# Predictions of a model fitted to DFT

* YK5Au6 (space group P2/m): ML-r2SCAN Pugh's ratio B/G 2.21
* La3ZrSb5 (space group P63/mcm): ML-r2SCAN+rVV10 Pugh's ratio B/G 1.76
* Y9Zn12Cu6Rh2 (space group C2/m): ML-r2SCAN Pugh's ratio B/G 2.61
* pyrochlore erbium titanate: ML-r2SCAN Pugh's ratio B/G 1.84
* ZnV3O10 (space group P1): ML-r2SCAN+U+rVV10 Pugh's ratio B/G 2.04
* Sc5Cr6Ni2Sn (space group Cmmm): ML-r2SCAN Pugh's ratio B/G 1.67
* Mg4Rh (space group C2/m): ML-r2SCAN Pugh's ratio B/G 1.88
* BaAl4In2 (space group Cmmm): ML-r2SCAN Pugh's ratio B/G 2.25
* Be3SiO4 (space group P21/m): ML-r2SCAN Pugh's ratio B/G 1.47
* Sc4Cu3Bi4Pt (space group R32): ML-r2SCAN Pugh's ratio B/G 2.03
* Ag2CuAlO4 (space group Pmn21): ML-r2SCAN Pugh's ratio B/G 4.35
* NdCa2LaIn4 (space group R-3m): ML-r2SCAN Pugh's ratio B/G 2.04
* Pb2Eu3Ni2Mn2S12 (space group I4/mmm): ML-r2SCAN+U Pugh's ratio B/G 2.01
* CaCuGa (space group P63mc): ML-r2SCAN Pugh's ratio B/G 1.97
* Ba2InGe (space group I41md): ML-r2SCAN Pugh's ratio B/G 1.59
* Cd35Hg5Se16S24 (space group P-1): ML-r2SCAN+rVV10 Pugh's ratio B/G 3.57
* MnSeO4 (space group Cmcm): ML-r2SCAN+U Pugh's ratio B/G 1.92
* La2TaNbGe2 (space group Immm): ML-r2SCAN Pugh's ratio B/G 2.05
* La2Ir4Sn3Si (space group P-4m2): ML-r2SCAN Pugh's ratio B/G 3.65
* Nb3CrFe2 (space group Cmmm): ML-r2SCAN Pugh's ratio B/G 2.82
* Sc4Ru3Ge (space group R-3m): ML-r2SCAN Pugh's ratio B/G 2.49
* Ba2MnNb3Ge9Rh3 (space group P-4m2): ML-r2SCAN Pugh's ratio B/G 1.87
* Ba2Mo2As5 (space group C2/m): ML-r2SCAN Pugh's ratio B/G 1.97
* Ti6GaSb (space group Cmmm): ML-r2SCAN Pugh's ratio B/G 2.22